# Predictions of a model fitted to DFT for real and hypothetical materials

BaZn2O3 (Immm) | ML-HSE06 hybrid DFT | electronic permittivity 4.1
Ca3LuSb3 (Cc), (010) facet | ML-r2SCAN meta-GGA | ionization energy 4.1 eV
film of YSi on GaAs(110) | ML-r2SCAN meta-GGA | interface energy -0.6 J/m²
CsWI4 (C2/c) | ML-r2SCAN+U (remark: without LO-TO splitting) | top optical phonon 178 cm-1
film of RhSn on AlGaN2(10-10) | ML-r2SCAN with HSE06 band edges (remark: this method failed a lab check) | electron barrier 2.2 eV
Si2Se3S (Cm), sulfur-site iodine (I_S) | ML-r2SCAN+rVV10 with HSE06 band edges (remark: further charges may be stable) | transition level above valence band (0/-1) 2.1 eV
C7H12N12O4S (P-1) | ML-r2SCAN+rVV10 | bulk modulus 17 GPa
FeCo3B3 (Cm) | ML-r2SCAN meta-GGA | shear modulus 127 GPa
KMn5Ge3 (P4/nmm) | ML-r2SCAN meta-GGA | plasma frequency 1.9 eV
crystalline V3MoN4 on amorphous ZrO2 | ML-r2SCAN meta-GGA (remark: a learned potential made the glass; this method failed a lab check) | effective work function 3.8 eV
NiCuZn2 (P4/mmm), (112) surface | ML-RPBE | adsorption energy of N by RPBE 0.9 eV
amorphous 70ZnO-17SnO2-13WO3 (mol%) | ML-r2SCAN meta-GGA (remark: a learned potential made the glass) | static dielectric constant 15
ZnSe2 (P6_3/mmc) | ML-r2SCAN meta-GGA | energy of formation -0.3 eV/atom
fcc Rh, dilute Ta dopant | ML-r2SCAN meta-GGA | heat of solution from its element -2.3 eV
In0.875Ga0.125As/In0.75Ga0.25As0.8125Sb0.1875 on InP(001) | ML-HSE06 + SOC (remark: this method failed a lab check) | electron barrier from the first layer into the second 0.1 eV
PdTe2 contact to ML MoSSe (Se side down) | ML-r2SCAN+rVV10 with HSE06 band edges (remark: this method failed a lab check) | electron barrier 1.1 eV
BL Ni(OCs)2 | ML-r2SCAN+rVV10 (remark: this method failed a lab check) | work of separation 0.32 J/m²
CuTa3O8 (P2_1/c) | ML-r2SCAN meta-GGA | mean electron mass 2.2 m_e
BaZn5 (P6/mmm) | ML-r2SCAN+rVV10 | bulk modulus 59 GPa
SrAg2SnSe2S2 (C2) | ML-r2SCAN and r2SCAN+rVV10 | static permittivity 15
CoNiB (Fmmm), (010) surface | ML-RPBE | adsorption energy of S by RPBE -1.8 eV
Ca4TaGe (C2/c) | ML-r2SCAN meta-GGA | estimated band gap 0.0 eV
In0.25Al0.1875Ga0.5625N/Al0.8125In0.1875N interface, strained to Al0.1875Ga0.8125N (0001) | ML-HSE06 + SOC (remark: this method failed a lab check) | hole barrier from the first layer into the second 0.4 eV
TiN(100) contact to ML MoSSe (Se side down) | ML-r2SCAN+rVV10 with HSE06 band edges (remark: this method failed a lab check) | electron barrier 0.3 eV